A fitted model's guesses for possibly hypothetical materials (not simulated directly)

Q: What does ML-r2SCAN+rVV10 give for the InAs (110)/Cu (110) interface, lattice match 2 (remark: this method failed a lab check)?
A: The interfacial work of separation is 1.8 J/m^2.

Q: What does ML-r²SCAN give for a neutral Rb vacancy in Rb4TeO5 [C2/c] (Rb-rich)?
A: The defect formation energy is 3.4 eV.

Q: What does ML-r2SCAN+U give for MnPt2F6 [P-62m]?
A: The hole mass is 4 m_e.

Task: estimate the ML-r²SCAN result for Ge2SbO6 [C2/c].
Answer: estimated band gap 0.0 eV

Task: estimate the ML-r2SCAN+rVV10 result for the La2O2S (0001)/hexagonal MoTe2 (0001) interface, lattice match 2 (remark: this method failed a lab check).
Answer: interfacial work of separation 0.4 J/m^2

Q: What does ML-RPBE give for Mn2Pd5Ga(041) [Pbam]?
A: The energy of adsorption of CH3 (GGA-RPBE) is 0.9 eV.

Task: estimate the ML-r²SCAN result for Ca4LaYCo2Sn4 [Cmcm].
Answer: G 31 GPa

Task: estimate the ML-r2SCAN+rVV10 with HSE06 band edges result for ZnGa2O4 (100) deposited on CoAl2O4 (100).
Answer: ΔE_v (ZnGa2O4 relative to CoAl2O4) -1.4 eV

Task: estimate the ML-r²SCAN result for Ni47Co11B19P23 glass (at.%) (remark: a learned potential made the glass).
Answer: E_form -0.2 eV/atom

Task: estimate the ML-r2SCAN+rVV10 result for SrCa5Re2H2O14 [Fddd].
Answer: estimated band gap 2.1 eV

Q: What does ML-r²SCAN give for LiCa2Nb3O10 [P21/m]?
A: The conduction-band effective mass is 0.7 m_e.

Task: estimate the ML-HSE06 result for Fr2LiCrF6 [P-3m1].
Answer: estimated band gap 5.9 eV